Properties predicted by machine learning for real and hypothetical materials.

formula, symmetry, case, functional, remark, "defect formation energy E_f (E_F at midgap, most favorable chemical potentials) [eV]"
MgSc2O4, "Fd-3m, #227", H_{i} defect, "an ML model of the study of a defect (r2SCAN, against HSE06's band edges)", further charges may be stable, 1.1